# A fitted model's guesses for known or invented materials (not calculations)

La2ScSbO7 (Imma) was studied in ML-r2SCAN meta-GGA, where its electron mass (along c) equals 0.58 m_e.